| compound | symmetry | theory | remark | result |
|---|---|---|---|---|
| amorphous Si72Pb18Co10 oxide | - | ML-r²SCAN | a learned potential made the glass | DC dielectric constant 6.5 |
| monoclinic Sc₂CS(2 0 1̄) surface | C2/m | ML-r²SCAN | - | surface formation energy 0.9 J/m^2 |
| HfBeSnAs3 | I-42d | ML-HSE06+D3 | - | predicted band gap Eg 0.0 eV |
| Hf2Pd2AlSb | Pm | ML-r²SCAN | - | electron effective mass m* 0.6 mₑ |